Sc2Te2S in R-3m, Sc vacancy, in the growth that favours it most; ML-r2SCAN+rVV10 with HSE06 band edges (remark: further charges may be stable); E_form (EF at midgap) 1.59 eV
Ba24FeZr5O36 in P1, Zr vacancy, in the growth that favours it most; ML-r2SCAN with HSE06 band edges (remark: further charges may be stable); E_form (EF at midgap) 2.37 eV
orthorhombic BaMgS2 in Pnma, S vacancy defect, growth conditions most conducive to defect formation; ML-r2SCAN+rVV10 with HSE06 band edges (remark: further charges may be stable); E_form (EF at midgap) -0.18 eV
monoclinic TiS3 in P2_1/m, interstitial Cl, growth conditions most conducive to defect formation; ML-r2SCAN+rVV10 with HSE06 band edges (remark: further charges may be stable); E_form (EF at midgap) 2.59 eV
NbSe2Br2 in P-1, interstitial H; an ML model of the study of a defect (r2SCAN+rVV10, against HSE06's band edges) (remark: further charges may be stable); E_f(defect) at EF = (EV + EC)/2 for the most favorable chemical potentials 1.48 eV
Zn2Cd4Sn3O12 in P-1, Zn vacancy, in the growth that favours it most; ML-r2SCAN with HSE06 band edges (remark: further charges may be stable); E_form (EF at midgap) 3.94 eV
orthorhombic Mg3PSe4 in Pmn2_1, Mg-site Fe, growth conditions most conducive to defect formation; ML-r2SCAN with HSE06 band edges (remark: further charges may be stable); E_form (EF at midgap) 0.54 eV
tetragonal K2UO4 in I4/mmm, interstitial H, growth conditions most conducive to defect formation; ML-r2SCAN with HSE06 band edges (remark: further charges may be stable); E_form (EF at midgap) 0.39 eV
rhombohedral Ga4La6O15 in R3, La-on-Ga antisite, growth conditions most conducive to defect formation; ML-r2SCAN with HSE06 band edges (remark: further charges may be stable); E_form (EF at midgap) 1.90 eV
rhombohedral BiAlO3 in R3c, O-site F, growth conditions most conducive to defect formation; ML-r2SCAN with HSE06 band edges (remark: further charges may be stable); E_form (EF at midgap) 0.17 eV
orthorhombic Nd3SbO7 in Cmcm, Nd vacancy defect, growth conditions most conducive to defect formation; ML-r2SCAN with HSE06 band edges (remark: further charges may be stable); E_form (EF at midgap) 1.93 eV
tetragonal BeO in P4_2/mnm, Be-site Li, growth conditions most conducive to defect formation; ML-r2SCAN with HSE06 band edges (remark: further charges may be stable); E_form (EF at midgap) -0.99 eV
monoclinic AgPt(SO4)2 in C2/m, Ag vacancy defect, growth conditions most conducive to defect formation; ML-r2SCAN with HSE06 band edges (remark: further charges may be stable); E_form (EF at midgap) 0.04 eV
monoclinic LaOF in P2_1/c, native O interstitial, growth conditions most conducive to defect formation; ML-r2SCAN with HSE06 band edges (remark: further charges may be stable); E_form (EF at midgap) 0.16 eV
monoclinic BaB2Se4 in Cc, Se-site Si, growth conditions most conducive to defect formation; ML-r2SCAN+rVV10 with HSE06 band edges (remark: further charges may be stable); E_form (EF at midgap) 3.34 eV
rhombohedral ordered MgI0.5Cl1.5 in R-3m, Mg-site Li, growth conditions most conducive to defect formation; ML-r2SCAN+rVV10 with HSE06 band edges (remark: further charges may be stable); E_form (EF at midgap) 0.21 eV